A fitted model's guesses.

ML-r²SCAN+rVV10 run on Fe3Co3Sn2S5 in R-3m finished: intraband plasma frequency = 1.5 eV
ML-r²SCAN run on tetragonal YCoRuP2 in I-4m2, tetragonal finished: intraband plasma frequency = 4.2 eV
ML-r²SCAN run on Sc2ZrIr3 in R3m finished: intraband plasma frequency = 4.6 eV
ML-r²SCAN run on Sc3ZrRh4 in P-42m finished: intraband plasma frequency = 4.7 eV
ML-r²SCAN run on orthorhombic Zr3Pd5Ni6 in Immm, orthorhombic finished: intraband plasma frequency = 2.9 eV
ML-r²SCAN run on orthorhombic RuPtZn6 in Cmmm, orthorhombic finished: intraband plasma frequency = 4.6 eV
ML-r²SCAN+rVV10 run on monoclinic La6GeSe5 in C2/m, monoclinic finished: intraband plasma frequency = 4.0 eV
ML-r²SCAN, from the Fermi surface run on orthorhombic Ta2N3 in Amm2, orthorhombic finished: average unscreened plasma frequency = 2.7 eV